Machine-learning estimates, not calculations

When R3m MoS2(0001) on Cmce P(010) is calculated with ML-estimated r²SCAN+rVV10, the interface separation energy is 0.31 J m-2.

We ran ML-estimated r²SCAN+rVV10 on LuPd(110) on a V₅Si₃(101) substrate and found that its interface separation energy is 3.3 J m-2.

When R3m NiS(02-21) on P-4m2 InGaAs2(112) [zincblende (110)] is calculated with ML-estimated r²SCAN+rVV10 (remark: this method failed a lab check: work of separation), the interface separation energy is 0.89 J m-2.

When BaAg₅(101̄0) on an InN(101̄0) substrate is calculated with ML-estimated r²SCAN+rVV10 (remark: this method failed a lab check: work of separation), the interface separation energy is 2.03 J m-2.

When P4/mmm FePd(101) on Pbam Y4C5(100) is calculated with ML-estimated r²SCAN+rVV10, the interface separation energy is 2.03 J m-2.

When FeNi(001) on a Ni₃B(010) substrate is calculated with ML-estimated r²SCAN+rVV10, the interface separation energy is 4.92 J m-2.

We ran ML-estimated r²SCAN+rVV10 on SnO(001) on a Si₃Ge(110) [diamond structure (100)] substrate and found that its interface separation energy is 0.97 J m-2.

When the interface between Ti(0001) and ZrSi(111) (FeB type) is calculated with ML-estimated r²SCAN+rVV10 (remark: this method has passed no lab check, and failed one on pairs that react), the work of interfacial separation per unit area is 3.98 J m-2.

We ran ML-estimated r²SCAN+rVV10 on ZrRh₃(100) on a Ru₅Si₃(110) substrate and found that its interface separation energy is 4.43 J m-2.

When Na(110) on a KZnF₃(110) substrate is calculated with ML-estimated r²SCAN+rVV10 (remark: this method failed a lab check: work of separation), the interface separation energy is 0.84 J m-2.

We ran ML-estimated r²SCAN+rVV10 on HfSiO₄(101) on a SrF₂(111) substrate and found that its interface separation energy is 1 J m-2.

When KYS₂(0001) on a RbHoS₂(112̄0) substrate is calculated with ML-estimated r²SCAN+rVV10, the interface separation energy is 0.35 J m-2.